ML-DD-RSH-CAM gives Cu_O in monoclinic Na3In2GaO6 (C2/m) (remark: further charges may be stable) a (−1/0) charge transition level above the VBM of 4.87 eV.

ML-HSE gives Ge_V in monoclinic vanadium pentoxide (V2O5) (C2/m) (remark: further charges may be stable) a (−1/0) charge transition level above the VBM of 1.83 eV.

ML-r²SCAN with HSE06 band edges gives O_Sm in monoclinic Sm2O2(O2) (C2/m) (remark: further charges may be stable; 4f levels left out) a (−1/0) charge transition level above the VBM of 1.68 eV.

ML-HSE predicts that v_As in monoclinic Ca3USc2As6 (C2/m) (remark: further charges may be stable) has a (−1/0) charge transition level above the VBM of 1.12 eV.

ML-DD-RSH-CAM predicts that O_i in orthorhombic RbY(SeO3)2 (Pnma) (remark: further charges may be stable) has a (−1/0) charge transition level above the VBM of 3.81 eV.

ML-r²SCAN+rVV10 with HSE06 band edges gives S vacancy in CdBeSeS (Cm) (remark: further charges may be stable) a (−1/0) charge transition level above the VBM of 2.76 eV.

ML-HSE gives Fe_Mg in rhombohedral Mg2BrCl3 (R-3m) (remark: further charges may be stable) a (−1/0) charge transition level above the VBM of 4.98 eV.

ML-r²SCAN+rVV10 with HSE06 band edges gives O_S in monoclinic titanium trisulfide (TiS3) (P21/m) (remark: further charges may be stable) a (−1/0) charge transition level above the VBM of 1.00 eV.

ML-HSE predicts that Cu on Mg's site in MgSeO4 (Cmcm) (remark: further charges may be stable) has a (−1/0) charge transition level above the VBM of 3.88 eV.

ML-HSE gives Mg_B in hexagonal boron nitride (BN) (P63/mmc) (remark: further charges may be stable) a (−1/0) charge transition level above the VBM of 1.64 eV.

ML-r²SCAN with HSE06 band edges predicts that Sc_Ca in orthorhombic SrCaZnP2 (Cmc21) (remark: further charges may be stable) has a (−1/0) charge transition level above the VBM of 1.25 eV.

ML-r²SCAN with HSE06 band edges predicts that C on Al's site in Al2O3 (R-3c) (remark: further charges may be stable) has a (−1/0) charge transition level above the VBM of 5.36 eV.